The numbers that follow are not calculations or measurements: all are machine-learned estimates of what the specified method would give. Some random noise has been added.

Evaluating the work of separation for Pd (111) on BeO (10$\bar{1}$0) with O at 4.3 atoms per nm² where the two meet (remark: this method failed a lab check: a work of adhesion's change between two substrates) with surrogate r2SCAN+rVV10 gives 0.9 J m-2.
Result for AgMg (110) on LaScO$_3$ (100) with 0.42 ML of H between them (remark: not checked against measurements), surrogate r²SCAN level, relaxed interfacial work of separation: 1.1 J m-2.
In the case of the bismuth-chlorine pair (Bi_W–Cl_i) in 2H-tungsten(IV) selenide, the association energy (neutral pair from neutral constituents, energy released on pairing) from surrogate HSE06 is 0.5 eV.
For Nb at an interstitial site placed at the Eu-on-Si (100) interface (remark: an idealized interface), surrogate r²SCAN gives the interfacial segregation energy (energy at the preferred interface site, taking the semiconductor interior as zero) as -4.3 eV.
Surrogate r²SCAN predicts the interfacial segregation energy (energy at the preferred interface site, taking the semiconductor interior as zero) for Ga on the Si sublattice at the Si (111) face beneath a layer of Ca (remark: an idealized interface) to be -0.8 eV.
We consider an interstitial vanadium atom bound to a vacant site bordered by four In in substitutional positions in Si-I, for which the surrogate HSE06 neutral-interstitial binding energy is 1.4 eV.
The surrogate HSE06 result for the binding energy of the complex (neutral pair from neutral constituents, positive means attraction) of a defect pair of an indium atom occupying a boron lattice site and a zirconium atom occupying a boron lattice site (In_B–Zr_B) in c-BN is 0.54 eV.
